Source of all values: a machine-learned model estimating the named method's output, not calculations or measurements. Some random noise has been added.

We consider Al on a host lattice site at the plane of contact between tungsten monoboride (relaxed from COD 9008954) and silicon(001) (remark: an idealized interface), for which the ML-estimated DFT (r2SCAN) bulk-to-interface segregation energy is -1.2 eV.
Our ML-estimated hybrid DFT (HSE06) estimate of the full dissociation energy (cost of separating the cluster into a vacancy and individual dopants, all neutral) for a vacancy whose nearest neighbours include one P and two B in Ge is 1.78 eV.
Turning to Au on Ge's site next to Au on Ge's site in diamond-cubic Ge (Fd-3m), the ML-estimated hybrid DFT (HSE06) binding energy of the complex (positive if bound) for neutral defects amounts to 0.6 eV.
Q: What is the ML-estimated hybrid DFT (HSE06) E$_{bind}$ for neutral defects (positive means attraction) for the (Cu$_{Si}$ + Cu$_{Si}$) complex in zinc-blende SiGe (#216, atomically ordered alloy)? A: 0.76 eV.
In the ML-estimated DFT (r2SCAN) description of an interface holding S at 5.3 atoms per nm² between cadmium(0001) and calcium oxide (110) (remark: not checked against measurements), the relaxed work of separation is 0.88 J/m².
In the ML-estimated hybrid DFT (HSE06) description of the boron-bismuth pair (B_i–Bi_N) in wurtzite AlN (P63mc), the association energy (isolated defects minus complex) for neutral pair from neutral constituents is 0.80 eV.
For an interface between TiNi3 (relaxed from COD 1010452) and silicon(111) containing Sc at an interstitial site (remark: an idealized interface), the dopant segregation energy (best interface site relative to the semiconductor interior, negative if the interface is preferred) at the ML-estimated DFT (r2SCAN) level of theory is -3.0 eV.
Result for the vacancy-dopant cluster SeC3V in diamond-cubic Ge (Fd-3m), ML-estimated hybrid DFT (HSE06) level, full dissociation energy (cost of separating the cluster into a vacancy and individual dopants, all neutral): 3.22 eV.
Note on antimony(0001) on Re-terminated rhenium diboride (0001) with Cr at a coverage of 1.14 ML where the two meet (remark: this method has passed no lab check, and failed one on pairs that react): relaxed work of separation with ML-estimated r²SCAN+rVV10 is 2.74 J/m².
ML-estimated DFT (r2SCAN) predicts the segregation energy per dopant atom for YGa2 on silicon(001) with an extra B atom between lattice sites at the interface (remark: an idealized interface) to be about -3.9 eV.
What does ML-estimated DFT (r2SCAN) give for the interface segregation energy (referenced to the dopant inside the semiconductor, negative if the best interface site attracts it) of Be on a host lattice site at the interface of silicon(001) with an overlayer of Zr5Ge3 (remark: an idealized interface)? -2.38 eV.
[ML-estimated DFT (r2SCAN)] The best-site segregation energy (interface minus semiconductor interior) for Nb3Ir (relaxed from COD 4124664) on silicon(111) with Hf at an interstitial site at the interface (remark: an idealized interface) is -3.1 eV.
Density functional theory with ML-estimated hybrid DFT (HSE06) puts the cumulative binding energy for a vacancy decorated with three Bi and one Zn on adjacent substitutional sites in diamond cubic Si (Fd-3m) (remark: all defects neutral) at 7.6 eV.
For the work of separation (relaxed, with the impurity staying on whichever surface gives the lower energy) for a film of silver(001) on tetragonal zirconia-structured zirconia(001) with 9.3 atoms/nm² of Cl at the interface (remark: not checked against measurements), the ML-estimated DFT (r2SCAN) value is 0.17 J/m².
The ML-estimated DFT (r2SCAN) functional places the interfacial work of separation (both surfaces relaxed, impurity retained by the one that binds it more strongly) for the gold(111)/strontium fluoride (111) boundary decorated with 9.9 Cl atoms per square nanometre (remark: not checked against measurements) at 0.18 J/m².
The ML-estimated hybrid DFT (HSE06) number for the complex binding energy for neutral pair from neutral constituents (positive means attraction) of the Pd_i–Ni_i center in α-Ge is about 0.9 eV.
The relaxed work of separation for the titanium nitride (001)-on-hafnium carbide (001) interface carrying B impurities at 1.2e15 cm⁻² (remark: not checked against measurements), according to ML-estimated DFT (r2SCAN), is 1.3 J/m².
The ML-estimated hybrid DFT (HSE06) prediction for the pair binding energy (neutral pair from neutral constituents, energy released on pairing) of a defect pair of substitutional tungsten on the indium site and interstitial chlorine in InP is about 0.70 eV.
